Estimated by a model fitted to DFT

Formula; Functional; Remark; Interfacial work of separation [J/m^2]
Ti2AlC(0001) grown on VTc(110); ML-estimated r²SCAN+rVV10; -; 5.23
Tc(0001) grown on Mo5Ge3(110); ML-estimated r²SCAN+rVV10; -; 4.78
Ru(0001) grown on Nb5B6(010); ML-estimated r²SCAN+rVV10; -; 5.19
Mo2N(001) grown on Na2PtO2(001); ML-estimated r²SCAN+rVV10; this method failed a lab check: work of separation; 1.23
Pm-3m LaMg(100) on C2221 BaNb2O6(001); ML-estimated r²SCAN+rVV10; this method failed a lab check: work of separation; 2.59
tetragonal YSi2(103) grown on Ir2P(100); ML-estimated r²SCAN+rVV10; -; 5.63
BaAg2(011) grown on DyH2(111); ML-estimated r²SCAN+rVV10; -; 1.06
Fm-3m Rh(111) on P3121 IrGe4(0001); ML-estimated r²SCAN+rVV10; -; 3.72